# Learned estimates of DFT results for real and hypothetical materials

ML-r2SCAN run on AuY₄Sn₄ (I4̄2m, No. 121) finished: estimated bandgap energy = 0.0 eV
ML-r2SCAN run on YZr₄Ir₅ (P6̄m2, No. 187) finished: estimated bandgap energy = 0.0 eV
ML-r2SCAN run on NbRu₁₅B₂₄ (P3m1, No. 156) finished: estimated bandgap energy = 0.0 eV
ML-r2SCAN run on Co₃Si₂Ni₉Ge₁₈Pt₂ (P4̄c2, No. 116) finished: estimated bandgap energy = 0.0 eV
ML-r²SCAN+rVV10 run on AlC (P3̄, No. 147) finished: estimated bandgap energy = 0.1 eV
ML-r2SCAN run on TmAgW₂O₈ (P2/c, No. 13) (remark: 4f levels left out) finished: estimated bandgap energy = 2.6 eV
ML-r²SCAN+rVV10 run on Rb₂NaRhBr₆ (P3̄m1, No. 164) finished: estimated bandgap energy = 1.7 eV
ML-r2SCAN run on Nd₂RuC₄ (Ibam, No. 72) (remark: 4f levels left out) finished: estimated bandgap energy = 0.0 eV